film of Pb (001) on BaO-terminated cubic perovskite-type BaZrO₃ (001) by ML-r²SCAN+rVV10 (remark: this method failed a lab check) => work of separation 0.44 J/m²
film of Al₃Sc (111) on scheelite-type CaMoO₄ (001) by ML-r²SCAN+rVV10 with HSE06 band edges => electron barrier 0.47 eV
monoclinic HfTa₇V₇WO₄₀ [Cm] by ML-r²SCAN+rVV10 => formation energy -2.85 eV/atom
cubic Be₂Cr₃Co₁₂Si₁₁ [Fm3̄m], (1 1 0)-oriented surface by ML-DFT (r2SCAN) => surface energy 2.05 J/m2
cubic Sn₂Mo₂Pb₂S₁₁ [Fd3̄m] by ML-DFT (r2SCAN) => electronic permittivity by r2SCAN 9.1
tetragonal Nd₃Mg₂TlGaSi₂ [I4/mmm], (1 0 1)-oriented surface by ML-DFT (r2SCAN) => work function 3.30 eV
PtAuWO6 [C2/c] by ML-DFT (r2SCAN) (remark: without LO-TO splitting) => highest zone-center phonon frequency 768 cm-1
Ru solute in Co at 800 K by ML-DFT (r2SCAN) => free energy of segregation to grain boundaries -0.23 eV